Estimated by a model fitted to DFT

compound & system & theory & binding energy (positive if they attract) (Fermi level at the conduction band's bottom) [eV] \\
\hline
monoclinic HfO2 & B_Hf-Si_Hf complex & estimated HSE06 & -0.05 \\